Estimated by a model fitted to DFT

With ML-predicted r2SCAN+rVV10, we obtain for P-6m2 WC(10-11) on C2/m MnPS3(001) (remark: this method failed a lab check: work of separation) an ideal work of separation (W_sep) of 1.72 J/m².
With ML-predicted r2SCAN+rVV10, we obtain for the rock-salt ThGe (100)/hexagonal TiB₂ (0001) interface an ideal work of separation (W_sep) of 3.35 J/m².
Calculations on P6/mmm YSi2(10-10) on C2/m TaSb2(001) with ML-predicted r2SCAN+rVV10 yield an ideal work of separation (W_sep) of 2.5 J/m².
With ML-predicted r2SCAN+rVV10, we obtain for P63/mmc Ti2AlC(0001) on Fd-3m LaRu2(110) an ideal work of separation (W_sep) of 4.19 J/m².
Calculations on the fluorite-type PtIn₂ (110)/marcasite-type NiSb₂ (101) interface with ML-predicted r2SCAN+rVV10 yield an ideal work of separation (W_sep) of 1.41 J/m².
With ML-predicted r2SCAN+rVV10, we obtain for the MgCu2-type YPt₂ (110)/face-centered cubic Al (110) interface an ideal work of separation (W_sep) of 3.76 J/m².
With ML-predicted r2SCAN+rVV10, we obtain for the hexagonal MoN (101̄1)/tetragonal TiAlN₂ (001) [rock salt (100)] interface an ideal work of separation (W_sep) of 3.05 J/m².
Calculations on the tetragonal Hf₂Si (101)/cubic LuMg (110) interface with ML-predicted r2SCAN+rVV10 yield an ideal work of separation (W_sep) of 2.7 J/m².
With ML-predicted r2SCAN+rVV10, we obtain for the Fe2P-type Pd₂Si (112̄1)/delafossite PtCoO₂ (0001) interface an ideal work of separation (W_sep) of 5.08 J/m².
With ML-predicted r2SCAN+rVV10, we obtain for R-3m SrSn2As2(0001) on F-43m GaSb(111)A (remark: this method failed a lab check: work of separation) an ideal work of separation (W_sep) of 0.83 J/m².
With ML-predicted r2SCAN+rVV10, we obtain for the tetragonal PdSe (001)/monoclinic Al₂O₃ (100) interface an ideal work of separation (W_sep) of 0.45 J/m².
Calculations on Fm-3m LiF(100) on Pm-3m CsCl(100) with ML-predicted r2SCAN+rVV10 yield an ideal work of separation (W_sep) of 0.19 J/m².